Machine-learning estimates, not calculations

According to ML-r2SCAN+rVV10, Se(10-10) (P3_121) on top of PbCl2(001) (Pnma) has a work of separation of 0.24 J/m^2.